Neither calculated nor measured, every value below is a machine-learned model's estimate of what the named method would find. Some random noise has been added.

Within surrogate HSE06, the binding energy (energy released when two neutral defects form a neutral pair) for Au at an interstitial site and F at a site normally held by Si on neighbouring sites in SiGe, ordered as zinc blende (the real alloy is random) comes to 3.13 eV.
Next is a complex of F substituting for O and interstitial B at nearest-neighbour separation in HfZrO4 (Pc), where surrogate HSE06 puts the binding energy (separated minus paired, all defects neutral) at -0.9 eV.
Going by surrogate r2SCAN, the interface segregation energy (referenced to the dopant inside the semiconductor, negative if the best interface site attracts it) for TiAl3 (D022) on Si(111) with Mn at an interstitial site at the interface (remark: an idealized interface) should be -2.5 eV.
At the surrogate r2SCAN level, the relaxed work of separation (cost per unit area of detaching the film, with the impurity on the more favourable face) for Ag(001) deposited over 6.2 atoms/nm² of Cr on Si-ended V3Si(111) (A15 structure) (remark: not checked against measurements) is 2.26 J/m2.
The surrogate HSE06 association energy (energy released on pairing, with all species neutral) for the Mg_Sn substitutional defect paired with H on the O sublattice at nearest-neighbour distance in rutile SnO2 is about 1.51 eV.
We report the surrogate r2SCAN segregation energy (negative when the best interface site is more stable than a site inside the semiconductor) for an extra Cr atom between lattice sites in the interfacial region of Au/Ge(110) (remark: an idealized interface) as -2.0 eV.
With the surrogate r2SCAN+rVV10 functional, the work of separation after relaxation for Ni(111) on TaN(001) (rock salt structure) with 7.3 atoms of S per square nanometre where the two meet (remark: this method has passed no lab check, and failed one on pairs that react) works out to about 1.77 J/m².
For the pairing energy (isolated neutral defects minus neutral pair, positive if bound) for La2O3 containing vanadium substituting for La and N at a site normally held by O as nearest neighbours, the surrogate HSE06 value is 4.6 eV.
Note that the surrogate HSE06 trap binding energy (last interstitial only, all species neutral, positive if trapped) for interstitial B bound to a dopant-vacancy complex of composition B3V in Ge is 4.39 eV.
For reference, the surrogate r2SCAN interfacial work of separation for Ni(001) on ZrO2(-111) (baddeleyite structure) with 9.0e14 F atoms per square centimetre between them (remark: not checked against measurements) is 1.44 J/m2.
The surrogate r2SCAN+rVV10 number for the relaxed work of separation (cost per unit area of detaching the film, with the impurity on the more favourable face) of a film of Ag(111) on tugarinovite-type MoO2(010) with C at 2/3 monolayer coverage at the interface (remark: this method has passed no lab check, and failed one on pairs that react) is 0.4 J/m2.
The work of separation obtained with surrogate r2SCAN+rVV10 for VB(101) (CrB structure) coated with Pd(001), with S at an areal density of 7.4 nm^-2 at the boundary (remark: this method has passed no lab check, and failed one on pairs that react) is 2.0 J/m².
Our surrogate HSE06 estimate of the defect-pair binding energy (all species neutral, positive for attraction) for a pair of adjacent defects in bixbyite Sc2O3 comprising As substituting for O and an interstitial N atom is 3.0 eV.
Entry for the 1NN complex of Zr substituting for B with one As atom in place of a host N atom in bulk hexagonal BN: surrogate HSE06 binding energy (energy released when two neutral defects form a neutral pair) = 1.5 eV.
Note that the surrogate HSE06 neutral-pair binding energy for substitutional vanadium on the Ge site as a nearest neighbour of the N interstitial in SiGe, ordered as zinc blende (the real alloy is random) is about 2.64 eV.
In surrogate HSE06, the capture energy (drop in energy on adding one neutral interstitial to the neutral cluster) associated with the complex formed when an interstitial vanadium atom joins a vacant site bordered by three N in substitutional positions in germanium is 3.6 eV.
For the sequential binding energy (energy with which the preformed neutral cluster holds one further neutral interstitial) for Ge (Fd-3m) containing the Ta_i defect attached to the vacancy-centred MgV cluster, the surrogate HSE06 value is about 2.46 eV.
According to surrogate r2SCAN, the relaxed separation energy per unit area for the Au(001)-on-YF3(111) (β-YF3 structure) interface carrying S at a dose of 5.0e14 cm^-2 (remark: not checked against measurements) equals 0.1 J/m².
